{"compound": "Ag₂NiP₂PtS₄", "space_group": "Cmc2₁, no. 36", "method": "ML-r²SCAN+rVV10", "m_e* [m_0]": 0.65}